Predictions of a model fitted to DFT for materials that may not exist.

crystal, space group, functional, predicted direct-gap volume deformation potential aV [eV]
orthorhombic Y2OTe2, Ibam, ML-r2SCAN meta-GGA, 3.3
orthorhombic RaSi2O2N2, Pbcn, ML-r2SCAN meta-GGA, -4.0
Fr2Sn3Sb6, Pnma, ML-r2SCAN+rVV10, 0.3
monoclinic Na2Al2TeS3, C2, ML-r2SCAN meta-GGA, -2.6
SrCa2CdO4, Cmmm, ML-r2SCAN+rVV10, -5.8
tetragonal Mg3Cd3O2F10, P4mm, ML-r2SCAN+U, -2.6
triclinic CaS4O13, P-1, ML-r2SCAN meta-GGA, -1.4
Ag3ZrF7, Cm, ML-r2SCAN meta-GGA, 1.1